Machine-learning estimates, not calculations

baddeleyite (ZrO2), La atom occupying a Zr lattice site paired with a Cu interstitial / surrogate HSE / E_bind for (La_Zr-Cu_i)[2−] from La_Zr[−] + Cu_i[−] (energy released on pairing): 0.17 eV
4H-SiC, In atom occupying a Si lattice site paired with a P atom occupying a C lattice site / ML-estimated HSE / E_bind for E_F at midgap (energy released on pairing): 0.38 eV
polar orthorhombic HfO2 (Pca21, No. 29), Si atom occupying a Hf lattice site paired with a Be interstitial / ML-estimated HSE / E_bind for neutral defects (energy released on pairing): 1.7 eV
alpha-quartz GeO2 (P3121), Mo on Ge's site next to P on O's site / ML-estimated HSE / E_bind for (Mo_Ge-P_O)[−] from Mo_Ge[0] + P_O[−] (energy released on pairing): 0.89 eV
α-Al2O3 (R-3c), Li on Al's site next to Ti on Al's site / ML-HSE / E_bind for neutral defects (energy released on pairing): 3.75 eV
rhombohedral LaAlO3 (R-3c), Be on Al's site next to Ca on La's site / estimated HSE / E_bind for (Be_Al-Ca_La)[+] from Be_Al[2+] + Ca_La[−] (energy released on pairing): 0.51 eV
β-Ga2O3, Ca atom occupying a Ga lattice site paired with a Ni interstitial / estimated HSE / E_bind for (Ca_Ga-Ni_i)[+] from Ca_Ga[−] + Ni_i[2+] (energy released on pairing): 1.1 eV
indium gallium zinc oxide InGaZnO4 (P2/m, No. 10), Ti atom occupying a Zn lattice site paired with a Co interstitial, ordered alloy phase / ML-HSE / E_bind for (Ti_Zn-Co_i)[5+] from Ti_Zn[2+] + Co_i[3+] (energy released on pairing): -1.67 eV
cubic Y2O3 (Ia-3, No. 206), B atom occupying an Y lattice site paired with a Cl atom occupying an O lattice site / ML-HSE / E_bind for (B_Y-Cl_O)[4+] from B_Y[2+] + Cl_O[2+] (energy released on pairing): 1.33 eV
wurtzite AlN (P63mc), Mg on Al's site next to interstitial Li / surrogate HSE / E_bind for (Mg_Al-Li_i)[0] from Mg_Al[−] + Li_i[+] (energy released on pairing): 0.81 eV
fluorite CaF2, K atom occupying a Ca lattice site paired with an O interstitial / surrogate HSE / E_bind for E_F at midgap (energy released on pairing): 0 eV
wurtzite GaN (P63mc), Ta on Ga's site next to interstitial K / ML-estimated HSE / E_bind for (Ta_Ga-K_i)[3+] from Ta_Ga[2+] + K_i[+] (energy released on pairing): -0.79 eV
β-Si3N4, Ag atom occupying a Si lattice site paired with a B atom occupying a Si lattice site / ML-HSE / E_bind for (Ag_Si-B_Si)[3−] from Ag_Si[2−] + B_Si[−] (energy released on pairing): -0.42 eV
hafnium zirconium oxide HfZrO4 (Pc, No. 7), Ta atom occupying a Zr lattice site paired with a W atom occupying a Hf lattice site, ordered alloy phase / ML-predicted HSE / E_bind for neutral defects (energy released on pairing): 0.29 eV
bixbyite In2O3, Cu atom occupying an In lattice site paired with an I atom occupying an O lattice site / estimated HSE / E_bind for (Cu_In-I_O)[0] from Cu_In[−] + I_O[+] (energy released on pairing): 1.72 eV
diamond-cubic Ge, substitutional Ga paired with a Cl interstitial / ML-predicted HSE / E_bind for E_F at the CBM (energy released on pairing): 0.57 eV